1. Ba2YTaS6 (space group P21/c): ML-r²SCAN static εr 61.3
2. BaCa2WN4 (space group Pbca): ML-HSE estimated VBM–CBM gap 3.66 eV
3. amorphous Si80Ti20 oxynitride with 32% N: ML-r²SCAN (remark: a learned potential made the glass) estimated band gap including tail states 1.97 eV
4. amorphous Zn8In8Se84: ML-r²SCAN+rVV10 (remark: a learned potential made the glass) modulus of elasticity 17.7 GPa